Nb4GaMo5Pd12Pt8 [P4/mmm] by ML-r²SCAN -> Q_LSP (−ε′/ε″) at 633 nm 0.1
CaZr4O5 [I4/m] by ML-r²SCAN -> Q_LSP (−ε′/ε″) at 633 nm 0.6
SrAu6In3 [P1] by ML-r²SCAN -> Q_LSP (−ε′/ε″) at 633 nm 0.8
Y4NiPd3 [Pmmm] by ML-r²SCAN -> Q_LSP (−ε′/ε″) at 633 nm 0.4
Mg6TiMn8Pd6 [R3m] by ML-r²SCAN -> Q_LSP (−ε′/ε″) at 633 nm 0.3
GaRe2 [Fd-3m] by ML-r²SCAN -> Q_LSP (−ε′/ε″) at 633 nm 0.0
TbRhSi3 [I4mm] by ML-r²SCAN -> Q_LSP (−ε′/ε″) at 633 nm 0.0
Mg5NAu4 [P4/mmm] by ML-r²SCAN -> Q_LSP (−ε′/ε″) at 633 nm 1.2
La2Pt4PdCo3 [P-4m2] by ML-r²SCAN -> Q_LSP (−ε′/ε″) at 633 nm 0.1
NbNi6Cu [P4/mmm] by ML-r²SCAN -> Q_LSP (−ε′/ε″) at 633 nm 0.3
Sr3Ga2Si3 [Cmcm] by ML-r²SCAN -> Q_LSP (−ε′/ε″) at 633 nm 0.0
Cu2O2Nb [Pnna] by ML-r²SCAN -> Q_LSP (−ε′/ε″) at 633 nm 0.0
YHoMg4Zn2 [Pm-3n] by ML-r²SCAN -> Q_LSP (−ε′/ε″) at 633 nm 0.1
Ti6CrSi [Pmn21] by ML-r²SCAN -> Q_LSP (−ε′/ε″) at 633 nm 0.0
Ta3B2P [P6_3/mmc] by ML-r²SCAN -> Q_LSP (−ε′/ε″) at 633 nm 0.0
La3TiSi [P2_1/m] by ML-r²SCAN -> Q_LSP (−ε′/ε″) at 633 nm 0.2
PrTeAs [P2_1/m] by ML-r2SCAN+rVV10 -> Q_LSP (−ε′/ε″) at 633 nm 0.0
Nb2N [P-3m1] by ML-r2SCAN+rVV10 -> Q_LSP (−ε′/ε″) at 633 nm 0.0
TiTaMo2 [Fm-3m] by ML-r²SCAN -> Q_LSP (−ε′/ε″) at 633 nm 0.2
MnRu5Ir2 [I4/mmm] by ML-r²SCAN -> Q_LSP (−ε′/ε″) at 633 nm 0.4
Sc3HfFe8 [R3m] by ML-r²SCAN -> Q_LSP (−ε′/ε″) at 633 nm 0.1
YRh5MgP2 [P4/mmm] by ML-r²SCAN -> Q_LSP (−ε′/ε″) at 633 nm 0.4
SmZn2 [Imma] by ML-r²SCAN -> Q_LSP (−ε′/ε″) at 633 nm 0.3
Y5BSe6 [C2/m] by ML-r²SCAN -> Q_LSP (−ε′/ε″) at 633 nm 0.0